compound	theory	remark	valence band discontinuity ΔE_v (positive if higher in the first layer) [eV]
BaₓCa₁₋ₓSnO₃ (x = 0.5)/LaGaₓIn₁₋ₓO₃ (x = 0.5) heterojunction, coherently strained to (001)-oriented BaSnO₃	an ML model of a dielectric-dependent hybrid+SOC	this method failed a lab check	-0.60
β-(AlₓGa₁₋ₓ)₂O₃ (x = 0.625)/β-Al₀.₇₅In₀.₅Ga₀.₇₅O₃ heterojunction, coherently strained to (001)-oriented β-Ga₂O₃	an ML model of a dielectric-dependent hybrid+SOC	this method failed a lab check	-0.32
β-Al₀.₅In₀.₂₅Ga₁.₂₅O₃/β-(AlₓGa₁₋ₓ)₂O₃ (x = 0.25) heterojunction, coherently strained to (001)-oriented β-Al₀.₇₅Ga₁.₂₅O₃	an ML model of a dielectric-dependent hybrid+SOC	this method failed a lab check	0.09
KₓNa₁₋ₓTaO₃ (x = 0.5)/KₓNa₁₋ₓNbO₃ (x = 0.5) heterojunction, coherently strained to (001)-oriented K₀.₅Na₀.₅TaO₃	an ML model of a dielectric-dependent hybrid+SOC	this method failed a lab check	-0.22
β-Al₀.₇₅In₀.₅Ga₀.₇₅O₃/β-(AlₓGa₁₋ₓ)₂O₃ (x = 0.75) heterojunction, coherently strained to (2̄01)-oriented β-Al₀.₅Ga₁.₅O₃	an ML model of a dielectric-dependent hybrid+SOC	this method failed a lab check	0.75
β-Al0.25In0.25Ga1.5O3/β-Al1.5In0.25Ga0.25O3 on β-In0.25Ga1.75O3(−201)	an ML model of a dielectric-dependent hybrid+SOC	this method failed a lab check	0.30
BaSnO3/Ba0.5Pb0.5ZrO3 on LaSc0.5In0.5O3(001)	an ML model of a dielectric-dependent hybrid+SOC	this method failed a lab check	-1.14
BiInO₃/BaₓCa₁₋ₓSnO₃ (x = 0.5) heterojunction, coherently strained to (001)-oriented La₀.₅Y₀.₅ScO₃	an ML model of a dielectric-dependent hybrid+SOC	this method failed a lab check	1.52
Sr₀.₅Pb₀.₅Zr₀.₇₅Ti₀.₂₅O₃/PbZrO₃ heterojunction, coherently strained to (001)-oriented AgNbO₃	an ML model of a dielectric-dependent hybrid+SOC	this method failed a lab check	0.09
β-(InₓGa₁₋ₓ)₂O₃ (x = 0.25)/β-Al₀.₂₅In₀.₂₅Ga₁.₅O₃ heterojunction, coherently strained to (010)-oriented β-Ga₂O₃	an ML model of a dielectric-dependent hybrid+SOC	this method failed a lab check	0.03
β-(AlₓIn₁₋ₓ)₂O₃ (x = 0.75)/β-AlₓIn₁₋ₓGaO₃ (x = 0.75) heterojunction, coherently strained to (2̄01)-oriented β-Ga₂O₃	an ML model of a dielectric-dependent hybrid+SOC	this method failed a lab check	-0.10
KₓAg₁₋ₓNbO₃ (x = 0.5)/CaTiO₃ heterojunction, coherently strained to (001)-oriented PrScO₃	an ML model of a dielectric-dependent hybrid+SOC	this method failed a lab check	0.26
NaₓAg₁₋ₓTaO₃ (x = 0.5)/CaSnO₃ heterojunction, coherently strained to (001)-oriented SrTiO₃	an ML model of a dielectric-dependent hybrid+SOC	this method failed a lab check	1.27
β-AlGaO₃/β-AlInₓGa₁₋ₓO₃ (x = 0.25) heterojunction, coherently strained to (2̄01)-oriented β-Al₁.₂₅In₀.₅Ga₀.₂₅O₃	an ML model of a dielectric-dependent hybrid+SOC	this method failed a lab check	-0.10
β-AlₓIn₁₋ₓGaO₃ (x = 0.5)/β-(AlₓIn₁₋ₓ)₂O₃ (x = 0.75) heterojunction, coherently strained to (010)-oriented β-Al₁.₅Ga₀.₅O₃	an ML model of a dielectric-dependent hybrid+SOC	this method failed a lab check	0.50
β-AlGaO₃/β-(AlₓGa₁₋ₓ)₂O₃ (x = 0.75) heterojunction, coherently strained to (010)-oriented β-Al₁.₅In₀.₂₅Ga₀.₂₅O₃	an ML model of a dielectric-dependent hybrid+SOC	this method failed a lab check	0.14
β-(AlₓGa₁₋ₓ)₂O₃ (x = 0.75)/β-(InₓGa₁₋ₓ)₂O₃ (x = 0.125) heterojunction, coherently strained to (2̄01)-oriented β-AlGaO₃	an ML model of a dielectric-dependent hybrid+SOC	this method failed a lab check	-0.59
YₓBi₁₋ₓInO₃ (x = 0.5)/LaScO₃ heterojunction, coherently strained to (001)-oriented LaScO₃	an ML model of a dielectric-dependent hybrid+SOC	this method failed a lab check	0.84
β-Al1.25In0.25Ga0.5O3/β-Al1.25In0.5Ga0.25O3 on β-AlIn0.25Ga0.75O3(001)	an ML model of a dielectric-dependent hybrid+SOC	this method failed a lab check	-0.14
β-Al₁.₂₅In₀.₅Ga₀.₂₅O₃/β-(InₓGa₁₋ₓ)₂O₃ (x = 0.125) heterojunction, coherently strained to (001)-oriented β-Ga₂O₃	an ML model of a dielectric-dependent hybrid+SOC	this method failed a lab check	-0.14
β-Al₀.₇₅In₀.₅Ga₀.₇₅O₃/β-(InₓGa₁₋ₓ)₂O₃ (x = 0.125) heterojunction, coherently strained to (001)-oriented β-In₀.₂₅Ga₁.₇₅O₃	an ML model of a dielectric-dependent hybrid+SOC	this method failed a lab check	0.04
KNbO₃/KTaₓNb₁₋ₓO₃ (x = 0.25) heterojunction, coherently strained to (001)-oriented SrTiO₃	an ML model of a dielectric-dependent hybrid+SOC	this method failed a lab check	0.05
LaScS₃/BaSnO₃ heterojunction, coherently strained to (001)-oriented KTaO₃	an ML model of a dielectric-dependent hybrid+SOC	this method failed a lab check	0.70
β-In0.25Ga1.75O3/β-Al1.5In0.5O3 on β-Al0.5In0.25Ga1.25O3(010)	an ML model of a dielectric-dependent hybrid+SOC	this method failed a lab check	0.20
YGaO₃/NaₓAg₁₋ₓSbO₃ (x = 0.5) heterojunction, coherently strained to (001)-oriented SrTiO₃	an ML model of a dielectric-dependent hybrid+SOC	this method failed a lab check	-0.83
NaSbO₃/LaAlO₃ heterojunction, coherently strained to (001)-oriented LSAT	an ML model of a dielectric-dependent hybrid+SOC	this method failed a lab check	-0.84
BaTiO3/K0.5Ag0.5TaO3 on BaSnO3(001)	an ML model of a dielectric-dependent hybrid+SOC	this method failed a lab check	0.12
SrZrO₃/LaₓY₁₋ₓScO₃ (x = 0.5) heterojunction, coherently strained to (001)-oriented LaLuO₃	an ML model of a dielectric-dependent hybrid+SOC	this method failed a lab check	-0.54
β-Al₀.₅In₀.₂₅Ga₁.₂₅O₃/β-Al₁.₂₅In₀.₂₅Ga₀.₅O₃ heterojunction, coherently strained to (001)-oriented β-Al₁.₅In₀.₅O₃	an ML model of a dielectric-dependent hybrid+SOC	this method failed a lab check	0.29
β-Ga₂O₃/β-(AlₓIn₁₋ₓ)₂O₃ (x = 0.75) heterojunction, coherently strained to (2̄01)-oriented β-Y₀.₇₅In₁.₂₅O₃	an ML model of a dielectric-dependent hybrid+SOC	this method failed a lab check	0.25
BaHf0.75Ge0.25O3/SrZr0.75Sn0.25O3 on Ca0.5Pb0.5SnO3(001)	an ML model of a dielectric-dependent hybrid+SOC	this method failed a lab check	0.19
Sr₀.₅Ca₀.₅Zr₀.₇₅Ti₀.₂₅O₃/KNbO₃ heterojunction, coherently strained to (001)-oriented K₀.₅Ag₀.₅NbO₃	an ML model of a dielectric-dependent hybrid+SOC	this method failed a lab check	-0.34